Learned estimates of DFT results for materials that may not exist (not calculations):

## Zr4Fe7Co (10-12) (P-3m1, #164)
ML-r²SCAN results
surface energy: 2.44 J/m^2

## AlFe8B3O18 (Pmma)
ML-r²SCAN results
effective mass of a hole (m*h): 3.4 m_0

## a-Al2O3/crystalline Nb3Pt interface
ML-r²SCAN results
remark: a learned potential made the glass; this method failed a lab check
effective gate work function φm,eff: 4.15 eV

## SrLaCuTe3 (118) (I-4m2, #119)
ML-r²SCAN+rVV10 results
surface energy: 0.56 J/m^2

## Li4(OH)3I (P21/m, #11)
ML-r²SCAN+U, with HSE06's ε∞ results
static dielectric constant κ: 4.78

## Mg2ScCr3S8 (R-3m, #166)
ML-r²SCAN+rVV10, quasi-harmonic to first order results
mean linear thermal expansion coefficient at room temperature from r2SCAN: 6.2 10⁻⁶/K

## HfSeS (R-3m, #166), N substituting for S (NS)
ML-DD-RSH-CAM results
remark: further charges may be stable
(0/−1) CTL above the VBM: 0.00 eV

## amorphous Al72Hf17Sc11 oxide
ML-r²SCAN+rVV10 results
remark: a learned potential made the glass
energy of formation from the elements: -3.39 eV per atom

## amorphous Ag5Se88Te7
ML-r²SCAN+rVV10 results
remark: a learned potential made the glass
energy of formation from the elements: 0.10 eV per atom

## Mg2PbBr6 (P-31m, #162)
ML-HSE06 results
estimated band-gap energy: 4.33 eV

## Al0.6875Ga0.3125As0.6875P0.3125/Al0.375Ga0.625As0.25P0.75 heterojunction on GaP(001)
ML-HSE06 + SOC results
remark: this method failed a lab check
VBO (Al0.6875Ga0.3125As0.6875P0.3125 relative to Al0.375Ga0.625As0.25P0.75): 0.13 eV

## a-HfO2/Zr3La interface
ML-r²SCAN results
remark: a learned potential made the glass
rigid work of separation: 3.07 J/m^2

## CaNi5 (20-23) (P6/mmm, #191)
ML-RPBE results
RPBE-calculated hydrogen adsorption energy ΔE_H*: -0.67 eV

## KTaO3/PbHfxTi1−xO3 (x = 0.5) heterojunction on Ba0.5Pb0.5Zr0.5Sn0.5O3(001)
an ML model of a dielectric-dependent hybrid + SOC results
remark: this method failed a lab check
CBO (PbHf0.5Ti0.5O3 relative to KTaO3): 0.40 eV

## Dy3Fe2B10 (P2/m, #10)
ML-r²SCAN results
bulk resistivity at room temperature: 60 μΩ cm

## YSi6 (Immm, #71)
ML-r²SCAN results
formation energy per atom: -0.10 eV per atom

## Al0.6875Ga0.3125As0.25Sb0.75/InxGa1−xAs (x = 0.625) heterojunction on GaAs(001)
ML-HSE06 + SOC results
remark: this method failed a lab check
CBO (In0.625Ga0.375As relative to Al0.6875Ga0.3125As0.25Sb0.75): -0.56 eV

## rhombohedral CdCN2(01-12) on anti-PbCl2-type Cs2S(001), lattice match 2
ML-r²SCAN+rVV10 with HSE06 band edges results
VBO (CdCN2 relative to Cs2S): -0.77 eV

## InxGa1−xAs (x = 0.25)/Cd0.875Mg0.125S0.3125Se0.6875 heterojunction on InP(001)
ML-HSE06 + SOC results
remark: this method failed a lab check
VBO (In0.25Ga0.75As relative to Cd0.875Mg0.125S0.3125Se0.6875): 1.07 eV

## orthorhombic Cu3Ge(100)/cubic CaSe(100) contact
ML-r²SCAN+rVV10 with HSE06 band edges results
remark: this method failed a lab check
n-type Schottky barrier height: 1.28 eV

## CaCuF5 (C2/c), (10-2) surface, from the bulk band edges
ML-HSE06 results
IP: 10.08 eV

## Ra3Ti15Si3W2O45 (Cmmm, #65), N substituting for O (NO), in the growth limit that most favours this defect
ML-r²SCAN with HSE06 band edges results
remark: further charges may be stable
energy of defect formation with the Fermi level at the gap centre: 2.52 eV

## Al3C2N (P212121), neutral N vacancy, N-rich
ML-r²SCAN+D4 results
formation energy E_f: 4.72 eV

## a-Sc–La–Ti–O–N (30 at.% Sc, 11.3 at.% La, 2.2 at.% Ti, 36.7 at.% O and 19.8 at.% N)
ML-r²SCAN results
remark: a learned potential made the glass
form. energy: -2.67 eV per atom

## KBH4 (P42/nmc), H vacancy
ML-HSE06 results
remark: further charges may be stable
(+1/0) CTL above the VBM: 3.50 eV

## a-Si20.1Al11.2Y4.7O64
an ML model of a learned potential results
density (d): 2.75 g cm⁻³

## a-HfO2/Au3Be interface
ML-r²SCAN results
remark: a learned potential made the glass
rigid work of separation: 1.92 J/m^2

## In0.6875Ga0.3125As/GaAs0.1875P0.8125 on GaAs(001)
ML-HSE06 + SOC results
remark: this method failed a lab check
CBO (GaAs0.1875P0.8125 relative to In0.6875Ga0.3125As): 0.64 eV

## SrOsO3 (Pnma)
ML-HSE06 results
estimated band-gap energy: 0.07 eV

## MgCuP (Pnma), interstitial H
ML-r²SCAN with HSE06 band edges results
remark: further charges may be stable
(+1/0) CTL above the VBM: 0.40 eV

## laurionite-type Ba(OH)I (111), from the bulk band edges
ML-HSE06 results
IP: 6.43 eV

## Ca6Ga2Bi2Te5 (R3m, #160)
ML-DD-r²SCANH with spin-orbit coupling results
estimated band-gap energy: 0.62 eV